GaN with a Tl0.7La0.3O1.5 overlayer
functional: ML-r²SCAN with hybrid band edges
remark: a learned potential made the glass; this method failed a lab check
electron tunneling barrier: -0.03 eV

amorphous Si0.6Hf0.4O1.22N0.52 on GaN
functional: ML-r²SCAN with hybrid band edges
remark: a learned potential made the glass; this method failed a lab check
electron tunneling barrier: 2.41 eV